Machine-learning estimates, not calculations

Pnma BiCuS2(001) on I4/mmm OsAl2(001) by ML-predicted r2SCAN+rVV10 => work of separation W$_{sep}$ 1.81 J m-2
PdGa (100) (P2$_{1}$3)/Pt$_{2}$Ge (10$\bar{1}$0) (P$\bar{6}$2m) stack by ML-predicted r2SCAN+rVV10 => work of separation W$_{sep}$ 2.89 J m-2
CaAgAs (10$\bar{1}$0) (P$\bar{6}$2m)/InAs (111)A (F$\bar{4}$3m) stack by ML-predicted r2SCAN+rVV10 => work of separation W$_{sep}$ 1.24 J m-2
MoO$_{2}$ (100) (P2$_{1}$/c)/RbLuO$_{2}$ (0001) (R$\bar{3}$m) stack by ML-predicted r2SCAN+rVV10 (remark: this method failed a lab check: work of separation) => work of separation W$_{sep}$ 0.43 J m-2
ScAs (100) (Fm$\bar{3}$m)/SnF$_{3}$ (100) (Fm$\bar{3}$m) stack by ML-predicted r2SCAN+rVV10 (remark: this method failed a lab check: work of separation) => work of separation W$_{sep}$ 0.74 J m-2
Bi$_{2}$Te$_{2}$S (0001) (R$\bar{3}$m)/BiI$_{3}$ (0001) (R$\bar{3}$) stack by ML-predicted r2SCAN+rVV10 => work of separation W$_{sep}$ 0.24 J m-2
Ag (100) (Fm$\bar{3}$m)/CuAl (001) (C2/m) stack by ML-predicted r2SCAN+rVV10 => work of separation W$_{sep}$ 2.66 J m-2
Pm-3m TmIn3(110) on I41/amd TiO2(101) by ML-predicted r2SCAN+rVV10 (remark: this method failed a lab check: work of separation) => work of separation W$_{sep}$ 1.4 J m-2